Estimates from a network trained on simulations for materials that may not exist

At the ML-r²SCAN+rVV10 level, the (10-14) Sr3LaScS6 surface (No. 167) (from the bulk band edges) shows a VBM depth below vacuum of 4.86 eV. According to ML-r2SCAN, the (1 0 0) CaHfGeO5 surface (No. 15) (from the bulk band edges) has a VBM depth below vacuum of 7.27 eV. According to ML-HSE06, a (10-14)-oriented surface of Pb2P2Se6 (lead selenohypodiphosphate) (No. 148) (from the bulk band edges) has a VBM depth below vacuum of 5.87 eV. At the ML-r2SCAN level, the (1 0 0) Ba4MgHf3O11 surface (No. 47) (from the bulk band edges) shows a VBM depth below vacuum of 4.87 eV. According to ML-HSE06, a (0 0 1)-oriented surface of HfTiO4 (hafnium titanate) (No. 12) (from the bulk band edges) has a VBM depth below vacuum of 8.09 eV. At the ML-r²SCAN+U level, the (0 1 0) MnVGdO6 surface (No. 60) (from the bulk band edges) shows a VBM depth below vacuum of 7.20 eV. According to ML-r2SCAN, the (1 0 0) BaNbO2N surface (No. 26) (from the bulk band edges) has a VBM depth below vacuum of 4.14 eV. According to ML-HSE06, the (001) surface of AlSiTe3 (P1) (from the bulk band edges) has a VBM depth below vacuum of 5.64 eV. At the ML-HSE06 level, the (0 0 1) Al2SiTe surface (No. 122) (from the bulk band edges) shows a VBM depth below vacuum of 5.36 eV. According to ML-HSE06, the (1 0 1) Cu3Te4Cl4 surface (No. 64) (from the bulk band edges) has a VBM depth below vacuum of 6.07 eV. According to ML-HSE06, the (211) surface of Sn2MnO4 (Fd-3m) (from the bulk band edges) has a VBM depth below vacuum of 5.28 eV. According to ML-HSE06, the (10-14) CdGa2As2O7 surface (No. 155) (from the bulk band edges) has a VBM depth below vacuum of 7.28 eV. At the ML-r²SCAN+rVV10 level, a (1 0 0)-oriented surface of Ba2SiS4 (barium orthothiosilicate) (No. 62) (from the bulk band edges) shows a VBM depth below vacuum of 5.17 eV. At the ML-HSE06 level, the (1 0 2) Ti3Pt4Bi4 surface (No. 121) (from the bulk band edges) shows a VBM depth below vacuum of 4.47 eV. According to ML-HSE06, the (0 0 1) AgSn4(PO4)6 surface (No. 2) (from the bulk band edges) has a VBM depth below vacuum of 9.20 eV. According to ML-HSE06, the (-1 1 1) Li2TiCr3SnO10 surface (No. 2) (from the bulk band edges) has a VBM depth below vacuum of 6.73 eV. According to ML-r2SCAN, the (01-12) SrTi(BO3)2 surface (No. 148) (from the bulk band edges) has a VBM depth below vacuum of 7.72 eV. According to ML-r²SCAN+rVV10, the (20-21) surface of BaMg2Sb2 (P-3m1) (from the bulk band edges) has a VBM depth below vacuum of 3.86 eV. According to ML-r²SCAN+rVV10, the (100) surface of CsSeCN (Pnma) (from the bulk band edges) has a VBM depth below vacuum of 5.54 eV. According to ML-r²SCAN+U, the (1 0 -2) K2Fe(SC4)2·6H2O surface (No. 14) (from the bulk band edges) has a VBM depth below vacuum of 4.53 eV. According to ML-r²SCAN+rVV10, the (01-1) surface of ScV2PS12 (P-1) (from the bulk band edges) has a VBM depth below vacuum of 5.84 eV. According to ML-HSE06, the (2 0 -1) Cs2RbInO3 surface (No. 12) (from the bulk band edges) has a VBM depth below vacuum of 3.48 eV. At the ML-r²SCAN+rVV10 level, the (1 0 0) La2OSe2 surface (No. 129) (from the bulk band edges) shows a VBM depth below vacuum of 4.77 eV. According to ML-r2SCAN, the (10-10) TlYMo2O8 surface (No. 164) (from the bulk band edges) has a VBM depth below vacuum of 8.97 eV. At the ML-HSE06 level, the (11-20) NiFe(MoO4)2 surface (No. 164) (from the bulk band edges) shows a VBM depth below vacuum of 6.75 eV. At the ML-r²SCAN+U level, the (001) surface of Zn3V4(PO4)6 (P-1) (from the bulk band edges) shows a VBM depth below vacuum of 5.96 eV. According to ML-HSE06, the (31-1) surface of SnSeS (C2/m) (from the bulk band edges) has a VBM depth below vacuum of 6.64 eV. At the ML-HSE06 level, the (1 1 0) Sr2ScI8 surface (No. 12) (from the bulk band edges) shows a VBM depth below vacuum of 6.87 eV. According to ML-HSE06, the (2 0 -1) BeInAsF6 surface (No. 5) (from the bulk band edges) has a VBM depth below vacuum of 7.30 eV. At the ML-r2SCAN level, the (1 0 -1) Sr2In3Ge3BiO14 surface (No. 15) (from the bulk band edges) shows a VBM depth below vacuum of 6.82 eV. At the ML-r2SCAN level, a (1 1 3)-oriented surface of K2PtI6 (potassium iodoplatinate) (No. 128) (from the bulk band edges) shows a VBM depth below vacuum of 6.06 eV. At the ML-r²SCAN+rVV10 level, the (100) surface of GeSeO (P21/c) (from the bulk band edges) shows a VBM depth below vacuum of 6.44 eV.